Estimates, from a fitted model

# ML-estimated forbidden gap [eV]; ML-estimated shear modulus [GPa]; ML-estimated Young's modulus [GPa]; ML-estimated highest zone-center phonon frequency [THz]; ML-estimated enthalpy of formation ΔH_f [eV per atom]
KTlP2Se8: 1.99 8.4 21.4 13 -0.38
TiK2Cs2S4: 3.02 7.8 20.1 13 -1.56
Zn0.44Be0.56Se: 3.81 39.7 101 16 -0.90
GaP0.98O0.02: 2.19 54 133 12 -0.52
Li3TbSb2: 0.50 34.9 79 9.8 -0.89
InAs0.17Sb0.83: 0.12 23.2 57 6.1 -0.16
Ni2Se3O8: 4.09 35.9 89 26 -1.04
Rb0.95Tl0.05AuCl4O12 (P2_1/c): 2.99 8.0 20.6 34 -0.28
Al0.3Tl2In0.7GaTe4: 0.99 13.9 34.0 8.5 -0.43
Sc5La4Te13: 0.47 26.1 65 6.6 -1.58
NbMnSe4S: 0.93 20.1 49.5 11 -0.74
Sm8Sb2S15: 2.07 33.1 82 10 -1.91
SmCsTe2: 2.24 16.3 40.3 4.2 -1.62
InAg(CrO4)2: 1.79 23.2 61 27 -1.52
NaI0.84Cl0.16 (Fm-3m): 5.75 9.2 22.6 4.5 -1.57
Al3As1.91P1.09: 2.15 45.6 113 13 -0.69
EuRbGeS4: 1.74 13.0 33.4 13 -1.37
Mg0.6Mn0.4SnN2: 1.70 102 249 20 -0.45
Cd6AlBa3Sb7: 0.40 20.9 52 6.7 -0.57
Na0.1K0.9AsSe2: 1.89 9.0 22.7 8.4 -0.66
CdNa6Se4: 2.52 13.7 34.6 6.6 -1.14
NbSmSr2O6: 3.86 67 172 23 -3.37
InHg4As5.25Br0.75: 0.68 19.9 52 7.2 -0.11
Pb2PdSe3: 0.44 14.8 38.7 5.8 -0.41